Estimated by a model fitted to DFT

* AlAs (F-43m), Si(As) diffusing via V(As) carrying total charge +2, zinc-blende: ML-predicted r2SCAN migration energy 2.27 eV
* silicon, Ba on the Si site paired with a Si vacancy with charge +2: surrogate r2SCAN migration barrier 2.81 eV
* Au (Fm-3m), Ta migration by the vacancy mechanism, fcc, on Au's site, paired with a vacancy of Au: ML-predicted r2SCAN migration barrier 1.09 eV
* Ge (Fd-3m), -2 state of the O_Ge-V_Ge pair, diamond-cubic: estimated r2SCAN migration barrier 1.24 eV
* BAs, mobile interstitial Mo, q = +1, zinc-blende: ML-predicted HSE06 rate-limiting migration barrier 2.74 eV
* SiC (P63mc), Ta migration by the interstitial mechanism, 4H, charge -1: ML-predicted r2SCAN migration barrier 2.17 eV
* monoclinic ZrO2, Cl(i), q = +3: ML-HSE06 long-range migration barrier 2.1 eV
* SrTiO3 (I4/mcm), interstitially diffusing Zn carrying total charge +3, tetragonal: ML-HSE06 energy barrier for diffusion (excluding formation) 1.75 eV
* GaSb, Si substituting Ga and migrating via a Ga vacancy in the +2 charge state, zinc-blende: ML-r2SCAN kinetic barrier to long-range diffusion 1.89 eV
* ZnSe, Mn_Zn-V_Zn pair [-2], zinc-blende: ML-estimated r2SCAN diffusion barrier 1.32 eV
* HfO2, As_O with a neighbouring V_O in the +1 charge state, polar orthorhombic: ML-estimated HSE06 migration enthalpy 2.07 eV
* zinc-blende CdTe, -2 state of Cd-site Ca with an adjacent Cd vacancy: ML-HSE06 migration barrier 1.26 eV
* ordered zinc blende SiGe (F-43m, No. 216), migration of the vanadium interstitial, 2+ charge state: surrogate HSE06 migration barrier 1.47 eV
* ZnTe, Sr(i) in charge state +2, zinc-blende: ML-r2SCAN long-range migration barrier 1.27 eV
* Si2N2O (Cmc21), interstitially diffusing W, q = +3, orthorhombic: estimated HSE06 migration barrier 1.2 eV
* TiO2, -1 state of interstitially diffusing P, anatase: estimated HSE06 migration enthalpy 1.45 eV
* ZnO (P63mc), C substituting Zn and migrating via a Zn vacancy in the 0 charge state, wurtzite: estimated r2SCAN long-range migration barrier 2.49 eV
* InGaAs2 (P-4m2), interstitial Sn atom in the +4 charge state, ordered zinc-blende: surrogate r2SCAN migration barrier 1.56 eV
* Al2O3 (R-3c), Ta_int [+1], corundum: ML-HSE06 migration barrier 2.79 eV
* garnet Y3Al5O12, Ru atom at an interstitial site with charge +2: ML-r2SCAN energy barrier for diffusion (excluding formation) 1.47 eV
* GeO2 (P42/mnm), interstitial Br carrying total charge -1, rutile: estimated r2SCAN migration enthalpy 0.44 eV
* GaN (P63mc), Sc interstitial with charge +3, wurtzite: ML-HSE06 migration barrier 1.7 eV
* C (Fd-3m), Mn on interstitial sites in the +3 charge state, diamond-cubic: ML-predicted HSE06 migration barrier 2.33 eV
* BeO (P63mc), La_Be-V_Be pair, q = -1, wurtzite: ML-predicted r2SCAN migration enthalpy 2.64 eV